Machine-learning estimates, not calculations

- Ir (111)/LaMg3 (111) stack: ML-r2SCAN+rVV10 work of separation 4.2 J/m²
- RbBr (100)/MgO (100) stack: ML-r2SCAN+rVV10 work of separation 0.3 J/m²
- AuZn (111)/Ag3AsS4 (010) stack: ML-r2SCAN+rVV10 (remark: this method failed a lab check: work of separation) work of separation 1.1 J/m²
- ScAl3 (110)/FeCo (110) stack: ML-r2SCAN+rVV10 work of separation 3.6 J/m²
- NbTe2 (20-1)/ScRh3 (111) stack: ML-r2SCAN+rVV10 work of separation 1.9 J/m²
- Pm-3m Cu3Au(100) on Pm-3m YAg(100): ML-r2SCAN+rVV10 work of separation 3.4 J/m²
- HfB2 (0001)/TiH2 (112) stack: ML-r2SCAN+rVV10 work of separation 3.3 J/m²
- VP (10-10)/RuTe2 (110) stack: ML-r2SCAN+rVV10 (remark: this method failed a lab check: work of separation) work of separation 1.7 J/m²
- Cu (100)/ZrAl3 (101) stack: ML-r2SCAN+rVV10 work of separation 3.2 J/m²
- Nb (100)/Sr2Si (100) stack: ML-r2SCAN+rVV10 (remark: this method failed a lab check: work of separation) work of separation 1.5 J/m²
- P63/mcm Mn5Ge3(10-10) on C2/c Cu6Sn5(100): ML-r2SCAN+rVV10 work of separation 1.9 J/m²
- I4/mmm In(110) on P21/m Zn3Mo2O9(001): ML-r2SCAN+rVV10 (remark: this method failed a lab check: work of separation) work of separation 0.5 J/m²
- Ti2AlN (0001)/hexagonal C (0001) stack: ML-r2SCAN+rVV10 work of separation 2 J/m²
- BiFeO3 (11-20)/SiC (110) [F-43m] stack: ML-r2SCAN+rVV10 work of separation 3.9 J/m²
- Hf (10-10)/Pd5B2 (100) stack: ML-r2SCAN+rVV10 work of separation 4.7 J/m²
- Bi4Se3 (0001)/PtSe2 (0001) stack: ML-r2SCAN+rVV10 work of separation 0.4 J/m²
- PdCoO2 (01-15)/Sb (01-15) stack: ML-r2SCAN+rVV10 work of separation 2 J/m²
- Fm-3m Yb(100) on P63/mmc BN(0001): ML-r2SCAN+rVV10 (remark: this method failed a lab check: work of separation) work of separation 0.6 J/m²
- Mn2Au (001)/SnS (100) stack: ML-r2SCAN+rVV10 (remark: this method failed a lab check: work of separation) work of separation 1.6 J/m²
- CuTe (001)/TaP (001) stack: ML-r2SCAN+rVV10 work of separation 2.3 J/m²
- V (110) on a CoSi2 (110) substrate: ML-r2SCAN+rVV10 (remark: this method has passed no lab check, and failed one on pairs that react) work of separation 4.6 J/m²
- P42/n Hf3Ge(100) on I4/mmm Sr4P2O(001): ML-r2SCAN+rVV10 (remark: this method failed a lab check: work of separation) work of separation 1.6 J/m²
- Co2FeAl (111)/LaInO3 (001) stack: ML-r2SCAN+rVV10 (remark: this method failed a lab check: work of separation) work of separation 2.2 J/m²
- Fe (110)/YbPd (111) stack: ML-r2SCAN+rVV10 work of separation 2.9 J/m²